Surrogate-model predictions for known or invented materials.

Compound, Space group, Case, Theory, Formation energy [eV]
Li5AgS3, C2/c, "neutral Li monovacancy (V_Li), Li-rich", ML-r²SCAN+rVV10, 2.74
MnPd3, I4/mmm, "neutral Mn monovacancy (V_Mn), Mn-rich", ML-r2SCAN, 2.64